Properties predicted by machine learning for materials that may not exist (not first-principles results)

InGaP (In fraction 0.0625)/InGaAs (In fraction 0.1875) heterojunction, coherently strained to (001)-oriented GaAs
functional: ML-HSE06 + SOC
remark: this method failed a lab check
valence band offset of In₀.₀₆₂₅Ga₀.₉₃₇₅P with respect to In₀.₁₈₇₅Ga₀.₈₁₂₅As: -0.38 eV

UNiC₂ (space group #28)
functional: ML-PBEsol
resistivity ρ at 300 K: 105 uOhm cm

Li₂B₃O₄N(110) surface (space group #36)
functional: ML-r2SCAN
valence band maximum below the vacuum level: 5.75 eV

non-crystalline La₂₂B₂₀H₅₈ (at.%, mass density 2.361 g cm⁻³)
functional: ML-r²SCAN+rVV10
remark: a learned potential made the glass
modulus of elasticity: 121 GPa

Mg₃PdN (space group #74)
functional: ML-HSE06
predicted bandgap: 0.00 eV

non-crystalline SiO₂–Sc₂O₃ (91.9 mol% SiO₂, 8.1 mol% Sc₂O₃)
functional: ML-r2SCAN
remark: a learned potential made the glass
energy of formation per atom: -3.00 eV/atom

CsVO2(TaO3)2 (space group P212121)
functional: ML-r2SCAN
predicted bandgap: 3.12 eV

NbAu3 (space group I4/mmm)
functional: ML-r2SCAN
bulk modulus K: 182 GPa

Ca₃SnO(110) [Pm-3m]/Au₂O₃(110) [Fdd2] interface
functional: ML-r²SCAN+rVV10
remark: this method failed a lab check
work of separation: 4.35 J m⁻²

AlGaN₂(10-10)/PdSi interface
functional: ML-r2SCAN
specific interface energy γ_i: 1.29 J m⁻²

BaHf₀.₅Ge₀.₅O₃/LaAl₀.₅Sc₀.₅O₃ heterojunction, coherently strained to (001)-oriented Ba₀.₅Pb₀.₅Sn₀.₅Ti₀.₅O₃
functional: an ML model of a dielectric-dependent hybrid + SOC
remark: this method failed a lab check
conduction band offset of LaAl₀.₅Sc₀.₅O₃ with respect to BaHf₀.₅Ge₀.₅O₃: 0.13 eV

Si(110)/Ta₂AlC interface
functional: ML-r2SCAN
specific interface energy γ_i: 0.48 J m⁻²